Properties predicted by machine learning for possibly hypothetical materials

ML-HSE06 hybrid DFT gives a molybdenum atom occupying a tungsten lattice site in doubly ordered perovskite NaYNiWO6 (remark: further charges may be stable) a trap level E_t − E_v (0/1+) of 0.85 eV.

ML-r2SCAN with HSE06 band edges gives a strontium atom occupying a silver lattice site in Ag6 Rb2 Se3 Te1 (P-1) (remark: further charges may be stable) a trap level E_t − E_v (0/1+) of 0.77 eV.

ML-HSE06 hybrid DFT predicts that the oxygen vacancy in Hf1 Na1 O5 P1 (C2/c) (remark: further charges may be stable) has a trap level E_t − E_v (0/1+) of 4.96 eV.

ML-DD-RSH-CAM gives an aluminum atom occupying a beryllium lattice site in Ag2 Be1 Si1 Te4 (I-4) (remark: further charges may be stable) a trap level E_t − E_v (0/1+) of 1.74 eV.

ML-HSE06 hybrid DFT predicts that a europium atom occupying a mercury lattice site in Ag1 Al1 Hg2 Te4 (I-42m) (remark: further charges may be stable) has a trap level E_t − E_v (0/1+) of 0.21 eV.

ML-DD-RSH-CAM gives a gallium atom occupying a germanium lattice site in As1 Ge2 Mg2 P3 (C2) (remark: further charges may be stable) a trap level E_t − E_v (0/1+) of 0.08 eV.

ML-r2SCAN meta-GGA predicts that a phosphorus atom occupying a silicon lattice site in O2 Si1 (P3_221) (remark: further charges may be stable) has a trap level E_t − E_v (0/1+) of 5.89 eV.

ML-r2SCAN with HSE06 band edges gives a fluorine atom occupying an oxygen lattice site in perovskite YScO3 (remark: further charges may be stable) a trap level E_t − E_v (0/1+) of 5.54 eV.

ML-r2SCAN with HSE06 band edges gives a hydrogen interstitial defect in Al1 Ga2 N3 (Cmc2_1) (remark: further charges may be stable) a trap level E_t − E_v (0/1+) of 3.22 eV.

ML-r2SCAN with HSE06 band edges predicts that a carbon atom occupying a boron lattice site in B2 Se3 (Pbcn) (remark: further charges may be stable) has a trap level E_t − E_v (0/1+) of 1.06 eV.

ML-r2SCAN+rVV10 with HSE06 band edges gives the silicon vacancy in Ba2 Se4 Si1 (P2_1/m) (remark: further charges may be stable) a trap level E_t − E_v (0/1+) of 0.74 eV.

ML-HSE06 hybrid DFT predicts that N vacancy in Be2VN3 (Cmc21) (remark: further charges may be stable) has a trap level E_t − E_v (0/1+) of 1.99 eV.

ML-HSE06 hybrid DFT predicts that F on Se's site in MgSe (P63mc) (remark: further charges may be stable) has a trap level E_t − E_v (0/1+) of 3.01 eV.

ML-HSE06 hybrid DFT predicts that the indium vacancy in In1 O3 Sn1 (P-31m) (remark: further charges may be stable) has a trap level E_t − E_v (0/1+) of 0.71 eV.

ML-r2SCAN with HSE06 band edges gives P on S's site in La2O2S (P-3m1) (remark: further charges may be stable) a trap level E_t − E_v (0/1+) of 1.16 eV.

ML-HSE06 hybrid DFT gives a nitrogen atom occupying a sulfur lattice site in S1 Se4 Zn5 (R3m) (remark: further charges may be stable) a trap level E_t − E_v (0/1+) of 0.01 eV.

ML-r2SCAN with HSE06 band edges gives a nitrogen atom occupying an oxygen lattice site in Ag1 Al1 O2 (R-3m) (remark: further charges may be stable) a trap level E_t − E_v (0/1+) of 0.27 eV.

ML-r2SCAN with HSE06 band edges gives the tin vacancy in O8 Sn3 Ti1 (Immm) (remark: further charges may be stable) a trap level E_t − E_v (0/1+) of 1.26 eV.

ML-r2SCAN+rVV10 with HSE06 band edges gives interstitial V in Li3VTe4 (P-43m) (remark: further charges may be stable) a trap level E_t − E_v (0/1+) of 1.03 eV.

ML-r2SCAN with HSE06 band edges predicts that a strontium atom occupying a potassium lattice site in Al1 F5 K2 (Cmcm) (remark: further charges may be stable) has a trap level E_t − E_v (0/1+) of 8.14 eV.

ML-HSE06 hybrid DFT gives a silicon antisite on the tellurium site in Ca2 Si1 Te4 (Pnma) (remark: further charges may be stable) a trap level E_t − E_v (0/1+) of 0.85 eV.

ML-DD-RSH-CAM gives interstitial Li in MgTiO3 (R-3) (remark: further charges may be stable) a trap level E_t − E_v (0/1+) of 5.26 eV.

ML-r2SCAN+rVV10 with HSE06 band edges predicts that interstitial As in Ca3AsP (P21/c) (remark: further charges may be stable) has a trap level E_t − E_v (0/1+) of 0.62 eV.

ML-HSE06 hybrid DFT gives Eu on Ba's site in Ba2Si5N8 (Pmn21) (remark: further charges may be stable) a trap level E_t − E_v (0/1+) of 1.30 eV.